ML-r2SCAN meta-GGA predicts that CsZr₂(AsO₄)₃ (space group R3̄c, No. 167) has a hole effective mass along c of 7.0 mₑ.
ML-r2SCAN meta-GGA gives Sc₂Al₄Zn₇Ga₈ (space group C2/m, No. 12) an unscreened plasma energy (minimum over polarisation directions) of 4.42 eV.
ML-r2SCAN meta-GGA predicts that Ti₅Zn₁₄Cr₂GaPd₄ (space group C2, No. 5) has a cell volume per atom of 14.8 Å³ per atom.
ML-r2SCAN meta-GGA predicts that BMn₂ (space group P2₁/c, No. 14) has a width of the largest phonon bandgap of 96 cm⁻¹.
ML-r2SCAN+rVV10 gives Pd₂InBi₂ (space group P6₃/mmc, No. 194) a density of states at the Fermi level with spin-orbit coupling of 0.404 per eV per atom.
ML-r2SCAN meta-GGA predicts that Ca₂PdSi₂ (space group C2/m, No. 12) has a R at λ = 450 nm of 43.0 %.
ML-r2SCAN meta-GGA predicts that MnSnGeO5 (space group Pnma) has a Pugh's ductility index (B/G) of 2.42.
ML-r2SCAN meta-GGA gives PrTcSi₂ (space group Cmcm, No. 63) a ρλ product along the best axis of 15.8 ×10⁻¹⁶ Ω m².
ML-r2SCAN meta-GGA gives Na₂Zr₄Zn₂RhF₂₆ (space group P1̄, No. 2) a B of 31 GPa.
ML-r2SCAN+rVV10 predicts that Cs₁₆Be₃CdBi₈ (space group R3̄, No. 148) (at 300 K) has a phonon frequency below which 90% of the heat is carried of 45.4 cm⁻¹.
ML-r2SCAN with HSE06 band edges predicts that the V_O defect in SrZnB₂O₅ (space group P2₁/c, No. 14) (remark: further charges may be stable) has a (0/−1) CTL below the CBM of 0.38 eV.
ML-r2SCAN+rVV10 with HSE06 band edges gives Na on Be's site in Hg2BeTe3 (space group Cmc21) (in the growth that favours it most) (remark: further charges may be stable) a defect formation energy at the valence band maximum (q = -1) of 1.12 eV.
ML-r2SCAN+U predicts that MgVO₄ (space group I4₁/amd, No. 141) has a modulus of elasticity in tension of 106 GPa.
ML-r2SCAN meta-GGA gives LaNiAg (space group P-62m) an interband imaginary permittivity ε″ at 1.5 eV of 23.4.
ML-r2SCAN meta-GGA gives La₃NiS (space group C2/m, No. 12) a C66 of 20.5 GPa.
ML-r2SCAN meta-GGA predicts that YIn₄Al₂Si₂ (space group P4/mmm, No. 123) has an atomisation energy per atom of 3.41 eV atom⁻¹.
ML-r2SCAN+rVV10 predicts that NaLuCl₄ (space group P2/c, No. 13) has a F_vib(298 K) of -35 meV atom⁻¹.
ML-r2SCAN meta-GGA gives SrMnSnP (space group P4/nmm, No. 129) a relative change in magnetic moment per unit volumetric strain, (dM/M)/(dV/V) of 0.41.
ML-r2SCAN+rVV10 gives trigonal SnSe₂ (0001) on cubic LuS (100) a shortest nearest-neighbour distance across the interface of 2.69 angstrom.
ML-r2SCAN+rVV10 predicts that Ca₂LaYSe₄ (space group P2/m, No. 10) has a L* (CIELAB colour) of 38.4.
ML-r2SCAN+rVV10 gives NdAgTe₂ (space group P4̄2₁m, No. 113) a modulus of elasticity in tension of 55 GPa.
ML-r2SCAN meta-GGA predicts that MgTi2Ta (space group F-43m) has a predicted E_gap with SO coupling of 0.00 eV.
ML-r2SCAN meta-GGA predicts that MgCa3Ni8 (space group R3m) has an interband imaginary permittivity ε″ at 5 eV of 6.10.
ML-r2SCAN meta-GGA predicts that Ra₂Pd₄AuIn₃ (space group P4̄m2, No. 115) has a lowest plasmon frequency of 9.7 eV.